Surrogate-model predictions

- film of cubic V3Ge (111) on hexagonal perovskite Ba5Ta4O15 (0001): ML-r2SCAN+rVV10 (remark: this method failed a lab check: work of separation) ideal work of separation 1.42 J m⁻²
- Nb (110) coating on CeO2 (110): ML-r2SCAN+rVV10 (remark: this method failed a lab check: a work of adhesion's change between two substrates) ideal work of separation 2.81 J m⁻²
- film of cubic CoSi2 (111) on tetragonal AgAlS2 (110): ML-r2SCAN+rVV10 (remark: this method failed a lab check: work of separation) ideal work of separation 1.08 J m⁻²
- P63/mmc Co(0001) on Cmcm TiSi2(010): ML-r2SCAN+rVV10 ideal work of separation 4.52 J m⁻²
- film of CsCl-type ErMg (100) on tetragonal Zr3Te (100): ML-r2SCAN+rVV10 ideal work of separation 2.34 J m⁻²
- I-42d AgAlS2(101) on Fd-3m ZnAl2O4(100): ML-r2SCAN+rVV10 ideal work of separation 2.07 J m⁻²
- P63/mmc Cr2AlC(10-10) on P63/mmc AgAlO2(10-10): ML-r2SCAN+rVV10 (remark: this method failed a lab check: work of separation) ideal work of separation 1.37 J m⁻²
- film of orthorhombic ZrPtGe (100) on cubic KBr (110): ML-r2SCAN+rVV10 (remark: this method failed a lab check: work of separation) ideal work of separation 0.71 J m⁻²
- Pa-3 MgTe2(110) on Cmc21 BaMgF4(010): ML-r2SCAN+rVV10 ideal work of separation 0.33 J m⁻²
- R-3m RbNdS2(10-14) on Fm-3m NaCl(100): ML-r2SCAN+rVV10 ideal work of separation 0.38 J m⁻²
- Fm-3m NdTe(100) on P4/mmm PdHg(101): ML-r2SCAN+rVV10 ideal work of separation 1.48 J m⁻²
- Fd-3m Ti2C(110) on F-43m NbRuSb(110): ML-r2SCAN+rVV10 (remark: this method failed a lab check: work of separation) ideal work of separation 3.25 J m⁻²
- film of CrB-type NiB (110) on tetragonal MoSi2 (101): ML-r2SCAN+rVV10 ideal work of separation 3.34 J m⁻²
- film of hexagonal TaS2 (0001) on monoclinic Zn2V2O7 (110): ML-r2SCAN+rVV10 (remark: this method failed a lab check: work of separation) ideal work of separation 0.27 J m⁻²
- film of fcc Cu (110) on orthorhombic Bi2TeO6 (110): ML-r2SCAN+rVV10 (remark: this method failed a lab check: work of separation) ideal work of separation 1.93 J m⁻²
- film of cubic Ir (111) on tetragonal BaTiO3 (210): ML-r2SCAN+rVV10 (remark: this method failed a lab check: work of separation) ideal work of separation 1.61 J m⁻²
- film of tetragonal CoPt (100) on orthorhombic SrCaSi (001): ML-r2SCAN+rVV10 (remark: this method failed a lab check: work of separation) ideal work of separation 2.96 J m⁻²
- film of tetragonal Pd4Se (001) on rhombohedral LiPb (10-11): ML-r2SCAN+rVV10 ideal work of separation 2.55 J m⁻²
- film of tetragonal FeNi (101) on trigonal Ho2O2Se (0001): ML-r2SCAN+rVV10 (remark: this method failed a lab check: work of separation) ideal work of separation 1.7 J m⁻²
- film of rhombohedral GeSb2Te4 (0001) on B1 MgO (100): ML-r2SCAN+rVV10 ideal work of separation 0.3 J m⁻²
- Y (0001) coating on quartz-structured GeO2 (0001): ML-r2SCAN+rVV10 (remark: this method failed a lab check: a work of adhesion's change between two substrates) ideal work of separation 3.21 J m⁻²
- film of NaCl-type TbAs (100) on cubic ZnSe (100): ML-r2SCAN+rVV10 (remark: this method failed a lab check: work of separation) ideal work of separation 0.97 J m⁻²
- film of cubic NbC (100) on cotunnite-type BaH2 (001): ML-r2SCAN+rVV10 (remark: this method failed a lab check: work of separation) ideal work of separation 0.71 J m⁻²
- P42/nmc HfO2(001) on Pna21 ZnSiN2(010): ML-r2SCAN+rVV10 ideal work of separation 3.01 J m⁻²
- Pnma MoO3(100) on Pnma SrV2O6(001): ML-r2SCAN+rVV10 ideal work of separation 0.19 J m⁻²
- Fm-3m HfC(100) on I4/mmm Ba4Sb2O(001): ML-r2SCAN+rVV10 (remark: this method failed a lab check: work of separation) ideal work of separation 0.67 J m⁻²
- I-42d AgGaTe2(110) on Pnma SnSe(100): ML-r2SCAN+rVV10 ideal work of separation 0.29 J m⁻²
- Pm-3m TbHg(110) on F-43m ScAuSn(110): ML-r2SCAN+rVV10 (remark: this method failed a lab check: work of separation) ideal work of separation 2.17 J m⁻²
- film of cubic Ca (110) on tetragonal Pt3Ge (101): ML-r2SCAN+rVV10 ideal work of separation 3.18 J m⁻²
- film of tetragonal V3B2 (100) on cubic LaRu2 (111): ML-r2SCAN+rVV10 ideal work of separation 4.22 J m⁻²
- film of β-Co (111) on orthorhombic InGaN2 (010) [wurtzite (10-10)]: ML-r2SCAN+rVV10 (remark: this method failed a lab check: work of separation) ideal work of separation 2.45 J m⁻²
- film of monoclinic MoO2 (10-1) on face-centered cubic Au (110): ML-r2SCAN+rVV10 ideal work of separation 0.75 J m⁻²